Estimates for ideal, clean interfaces

crystal, theory, remark, result
Pt(111) grown on TiGe2(001), surrogate r2SCAN+rVV10, -, work of interfacial separation 4.71 J/m2
MoGe2(101) grown on Cu2ZnGeSe4(103), surrogate r2SCAN+rVV10, this method failed a lab check: work of separation, work of interfacial separation 1.32 J/m2
Hf(0001) on VN(110) (rock salt structure), surrogate r2SCAN+rVV10, "this method has passed no lab check, and failed one on pairs that react", work of separation (WoS) 4.9 J/m2
P4/nmm Ta2Se(001) on Im-3m Cr(100), surrogate r2SCAN+rVV10, -, work of interfacial separation 1.22 J/m2
Dy(0001) grown on KTbS2(10-14), surrogate r2SCAN+rVV10, this method failed a lab check: work of separation, work of interfacial separation 1.44 J/m2
Ti3B4(001) grown on RuAl(110), surrogate r2SCAN+rVV10, -, work of interfacial separation 4.19 J/m2
K2Te(110) grown on CaZrO3(010), surrogate r2SCAN+rVV10, -, work of interfacial separation 0.5 J/m2
ZnGeAs2(100) grown on CsPbCl3(100), surrogate r2SCAN+rVV10, -, work of interfacial separation 0.44 J/m2
P63/mcm Sc5Ge3(10-10) on R-3m CaCN2(11-20), surrogate r2SCAN+rVV10, this method failed a lab check: work of separation, work of interfacial separation 1.18 J/m2
CuAl2(110) grown on Ge2Sb2Te5(0001), surrogate r2SCAN+rVV10, this method failed a lab check: work of separation, work of interfacial separation 0.63 J/m2
P63/mmc Mg(0001) on P6/mmm ThNi2(0001), surrogate r2SCAN+rVV10, -, work of interfacial separation 2.86 J/m2
β-W(100) grown on Sc4C3(100), surrogate r2SCAN+rVV10, this method failed a lab check: work of separation, work of interfacial separation 4.52 J/m2
SrZnF4(001) grown on hexagonal GaN(11-20), surrogate r2SCAN+rVV10, -, work of interfacial separation 1.96 J/m2
ScB12(111) grown on ZrB12(111), surrogate r2SCAN+rVV10, -, work of interfacial separation 6.41 J/m2
Ti3SiC2(0001) grown on Ni3Sn4(20-1), surrogate r2SCAN+rVV10, -, work of interfacial separation 3.63 J/m2
Rh(111) on top of ZrSi2(001) (C49 structure), surrogate r2SCAN+rVV10, "this method has passed no lab check, and failed one on pairs that react", work of separation (WoS) 4.49 J/m2